## Ca3O2F2 (P21/c)
ML-DFT (r2SCAN) results
estimated energy gap: 4.4 eV

## monoclinic Ba1 N6 Zr4 (10-1) surface (C2/m)
ML-DFT (r2SCAN) results
surface formation energy: 0.9 J m-2

## monolayer PtTe2 on a PdBi2 electrode
ML-r2SCAN+rVV10 results
work per unit area to rigidly separate the interface: 0.5 J m-2

## Au2Ag (Cmcm)
ML-DFT (r2SCAN) results
bulk modulus K: 135 GPa

## a-SiO2/(In,Ga)O_x/a-HfO2 (In:Ga = 75:25 in the interlayer)
ML-DFT (r2SCAN) results
remark: a learned potential made the glass; this method failed a lab check; the HfO2 is largely crystalline
ΔV_th: -0.11 V

## CoGa3 contact on Si (111)
ML-DFT (r2SCAN) results
γ_int: 0.8 J m-2

## SrNb2O6 (R3c)
ML-DFT (r2SCAN) results
shear modulus: 49 GPa

## a-Ti-Zr-O (cation ratio Ti:Zr = 67:33)
ML-r2SCAN with HSE06's shift results
remark: a learned potential made the glass; this method failed a lab check
estimated band gap energy by the Tauc method: 4.1 eV